# ML estimates (not simulated directly)

When the AlB2-type CaB2(10-10) surface is calculated with ML-r²SCAN, the WF is 2.45 eV.
When CdCaSrSbP (Cmc21) is calculated with ML-HSE06, the optical dielectric constant is 9.0.
When BeZn3O4 (Pmn21) is calculated with ML-r2SCAN+rVV10, the electron effective mass is 0.31 m_e.
When the Ta3Si2(201) surface (P4/mbm) is calculated with ML-r2SCAN+rVV10, the surface energy is 2.46 J/m2.
When Ba4InPd3O12 (C2/m) is calculated with ML-r²SCAN, the unscreened plasma frequency is 0.60 eV.
We ran ML-r²SCAN on crystalline HfMoC2 deposited on amorphous Al2O3, with 7 interfacial O atoms per nm² (remark: a learned potential made the glass; this method failed a lab check) and found that its effective workfunction Φ_eff is 4.53 eV.
We ran ML-r²SCAN on NiAu4Ge (C2/c) and found that its heat of formation is 0.07 eV/atom.
We ran ML-r2SCAN+rVV10 on AlZrCN (P3m1) and found that its K0 is 212 GPa.